Machine-learning estimates, not calculations

Q: What does surrogate r2SCAN+rVV10 give for NbIr(110) on an YPt$_{2}$(110) substrate?
A: The W$_{sep}$ is 4 J/m^2.

Task: estimate the surrogate r2SCAN+rVV10 result for Fm-3m TbAs(100) on Pm-3m Ni3Si(110).
Answer: W$_{sep}$ 2.7 J/m^2

Q: What does surrogate r2SCAN+rVV10 give for YH$_{2}$(111) on a RbLaO$_{2}$(0001) substrate (remark: this method failed a lab check: work of separation)?
A: The W$_{sep}$ is 0.2 J/m^2.

Q: What does surrogate r2SCAN+rVV10 give for NbB$_{2}$(11$\bar{2}$0) on a PdGa(100) substrate?
A: The W$_{sep}$ is 2.7 J/m^2.

Q: What does surrogate r2SCAN+rVV10 give for In(101) in contact with rock salt-type MgO(001) (remark: this method failed a lab check: a work of adhesion's change between two substrates)?
A: The W$_{sep}$ is 0.4 J/m^2.

Q: What does surrogate r2SCAN+rVV10 give for Fm-3m HoS(100) on P63/mmc Re(10-11)?
A: The W$_{sep}$ is 2.5 J/m^2.

Task: estimate the surrogate r2SCAN+rVV10 result for Sr(0001) on a ThCl$_{4}$(100) substrate (remark: this method failed a lab check: work of separation).
Answer: W$_{sep}$ 0.6 J/m^2

Task: estimate the surrogate r2SCAN+rVV10 result for Pt$_{6}$Si$_{5}$(001) on a Sn(100) substrate.
Answer: W$_{sep}$ 2 J/m^2

Task: estimate the surrogate r2SCAN+rVV10 result for Fmmm Cs2P3(001) on P-31m Li2ZrF6(10-10).
Answer: W$_{sep}$ 0.2 J/m^2

Q: What does surrogate r2SCAN+rVV10 give for BaF$_{2}$(110) on a GdGaO$_{3}$(001) substrate?
A: The W$_{sep}$ is 1.1 J/m^2.

Task: estimate the surrogate r2SCAN+rVV10 result for Pd$_{3}$S(001) on an IrO$_{2}$(110) substrate.
Answer: W$_{sep}$ 1.9 J/m^2

Q: What does surrogate r2SCAN+rVV10 give for HoAs(100) on a WTe$_{2}$(001) substrate?
A: The W$_{sep}$ is 0.4 J/m^2.

Task: estimate the surrogate r2SCAN+rVV10 result for P-3m1 MgBr2(0001) on P42/mnm SnO2(110).
Answer: W$_{sep}$ 0.3 J/m^2

Q: What does surrogate r2SCAN+rVV10 give for Fe$_{3}$Al$_{2}$Si$_{4}$(001) on a hexagonal ZnS(10$\bar{1}$0) [4H polytype] substrate (remark: this method failed a lab check: work of separation)?
A: The W$_{sep}$ is 1.5 J/m^2.

Task: estimate the surrogate r2SCAN+rVV10 result for Cu(111) on a PbTe(100) substrate (remark: this method failed a lab check: work of separation).
Answer: W$_{sep}$ 1.4 J/m^2

Task: estimate the surrogate r2SCAN+rVV10 result for ZrTe$_{5}$(021) on a Ti(0001) substrate.
Answer: W$_{sep}$ 2.5 J/m^2

Q: What does surrogate r2SCAN+rVV10 give for ZrTe$_{5}$(010) on a CuAu(110) substrate?
A: The W$_{sep}$ is 0.9 J/m^2.

Task: estimate the surrogate r2SCAN+rVV10 result for Au(110) on a SrCN$_{2}$(01$\bar{1}$2) substrate (remark: this method failed a lab check: work of separation).
Answer: W$_{sep}$ 0.9 J/m^2

Task: estimate the surrogate r2SCAN+rVV10 result for CoGe(110) on a VB$_{2}$(10$\bar{1}$2) substrate.
Answer: W$_{sep}$ 4.2 J/m^2

Q: What does surrogate r2SCAN+rVV10 give for Pnma ZrPtGe(001) on P63/mmc Mo2GaC(10-10)?
A: The W$_{sep}$ is 2.2 J/m^2.

Q: What does surrogate r2SCAN+rVV10 give for Im-3m Mo(110) on I41/a CaWO4(001) (remark: this method failed a lab check: work of separation)?
A: The W$_{sep}$ is 1.5 J/m^2.

Q: What does surrogate r2SCAN+rVV10 give for CoSn(10$\bar{1}$0) on a Ca$_{3}$VN$_{3}$(010) substrate (remark: this method failed a lab check: work of separation)?
A: The W$_{sep}$ is 1.5 J/m^2.

Task: estimate the surrogate r2SCAN+rVV10 result for Ta$_{2}$N(11$\bar{2}$$\bar{1}$) on a SrO(100) substrate (remark: this method failed a lab check: work of separation).
Answer: W$_{sep}$ 1 J/m^2

Task: estimate the surrogate r2SCAN+rVV10 result for hexagonal MoTe$_{2}$(0001) on a Sr$_{2}$Ge(100) substrate.
Answer: W$_{sep}$ 0.6 J/m^2

Q: What does surrogate r2SCAN+rVV10 give for Ti(0001) on a HoHg(100) substrate?
A: The W$_{sep}$ is 3.2 J/m^2.

Task: estimate the surrogate r2SCAN+rVV10 result for Gd$_{2}$BiO$_{2}$(001) on a ZrB$_{12}$(111) substrate.
Answer: W$_{sep}$ 3.9 J/m^2

Q: What does surrogate r2SCAN+rVV10 give for TaAs$_{2}$(20$\bar{1}$) on a PtSn$_{2}$(111) substrate?
A: The W$_{sep}$ is 1.2 J/m^2.

Task: estimate the surrogate r2SCAN+rVV10 result for IrO$_{2}$(101) on a NiSb(0001) substrate.
Answer: W$_{sep}$ 2.7 J/m^2

Q: What does surrogate r2SCAN+rVV10 give for Cmcm ScGe2(010) on Fm-3m YB12(100)?
A: The W$_{sep}$ is 3.2 J/m^2.

Q: What does surrogate r2SCAN+rVV10 give for NbTe$_{4}$(111) on a ScPt(111) substrate?
A: The W$_{sep}$ is 2.2 J/m^2.

Q: What does surrogate r2SCAN+rVV10 give for PtSi(100) on a CaHI(001) substrate (remark: this method failed a lab check: work of separation)?
A: The W$_{sep}$ is 0.3 J/m^2.

Task: estimate the surrogate r2SCAN+rVV10 result for RuB$_{2}$(100) on a PdCu$_{3}$(110) substrate.
Answer: W$_{sep}$ 3.5 J/m^2